Estimated by a model fitted to DFT

## Mo₃Ga(111) covered by Co₂FeAl(111)
ML-r²SCAN+rVV10 results
interface separation energy: 5.63 J/m^2

## NdS(100) covered by YMg(100)
ML-r²SCAN+rVV10 results
interface separation energy: 1.26 J/m^2

## tetragonal GeO₂(100) covered by SrHg(100)
ML-r²SCAN+rVV10 results
remark: this method failed a lab check: work of separation
interface separation energy: 2.29 J/m^2

## BaPdS₂(110) covered by CsCl(110)
ML-r²SCAN+rVV10 results
interface separation energy: 0.42 J/m^2

## LaMg₃(111) covered by CoSn(20-21)
ML-r²SCAN+rVV10 results
interface separation energy: 2.47 J/m^2

## AlP(110) covered by RhSi(110)
ML-r²SCAN+rVV10 results
remark: this method failed a lab check: work of separation
interface separation energy: 1.52 J/m^2

## Pt₃Sn(111)–C-terminated WC(0001) interface
ML-r²SCAN+rVV10 results
remark: this method has passed no lab check, and failed one on pairs that react
work of interfacial separation per unit area: 4.14 J/m^2

## YSe(100) covered by Ni₃S₂(10-11)
ML-r²SCAN+rVV10 results
interface separation energy: 1.81 J/m^2

## CoSi₂(110) covered by VTc(110)
ML-r²SCAN+rVV10 results
interface separation energy: 4.72 J/m^2

## CoB(001) covered by ZrPtGe(101)
ML-r²SCAN+rVV10 results
interface separation energy: 3.64 J/m^2

## Nb(110)–CaMoO₄(112) interface
ML-r²SCAN+rVV10 results
remark: this method failed a lab check: a work of adhesion's change between two substrates
work of interfacial separation per unit area: 2.02 J/m^2

## LaNi₂(100) covered by NiAl(110)
ML-r²SCAN+rVV10 results
interface separation energy: 2.94 J/m^2